{"compound": "Y3Pd3Al8", "space_group": "C2/m", "method": "ML-r²SCAN", "Young's modulus [GPa]": 140}
{"compound": "Th3Dy2As", "space_group": "P-3m1", "method": "ML-r2SCAN+rVV10", "Young's modulus [GPa]": 88}
{"compound": "NaMgSb", "space_group": "P63mc", "method": "ML-r2SCAN+rVV10", "Young's modulus [GPa]": 51}
{"compound": "Fe2ScHfO6", "space_group": "R3", "method": "ML-r2SCAN+U", "Young's modulus [GPa]": 200}
{"compound": "KRa4Mg3F14", "space_group": "Fmm2", "method": "ML-r²SCAN", "Young's modulus [GPa]": 74}
{"compound": "Hf18C12Te5", "space_group": "P-62m", "method": "ML-r²SCAN", "Young's modulus [GPa]": 254}
{"compound": "Cs2Rb(CO3)2", "space_group": "C2/m", "method": "ML-r²SCAN", "Young's modulus [GPa]": 23.3}
{"compound": "Y3Bi2Te", "space_group": "C2/m", "method": "ML-r2SCAN+rVV10", "Young's modulus [GPa]": 94}
{"compound": "BeCdGe2As4", "space_group": "I-42m", "method": "ML-r2SCAN+rVV10", "Young's modulus [GPa]": 102}
{"compound": "Sc8PdZn2", "space_group": "C2/m", "method": "ML-r²SCAN", "Young's modulus [GPa]": 81}
{"compound": "Ti4AlFeRuPt3", "space_group": "R-3m", "method": "ML-r²SCAN", "Young's modulus [GPa]": 200}
{"compound": "ZrFSe", "space_group": "Cm", "method": "ML-r2SCAN+rVV10", "Young's modulus [GPa]": 79}
{"compound": "Zr2RuSi2", "space_group": "P4/mbm", "method": "ML-r²SCAN", "Young's modulus [GPa]": 259}
{"compound": "CaNi7O9", "space_group": "P4/mmm", "method": "ML-r²SCAN", "Young's modulus [GPa]": 222}
{"compound": "Na2F6Ir", "space_group": "Fm-3m", "method": "ML-r2SCAN+rVV10", "Young's modulus [GPa]": 38.2}
{"compound": "InAu2W4", "space_group": "C2/m", "method": "ML-r²SCAN", "Young's modulus [GPa]": 167}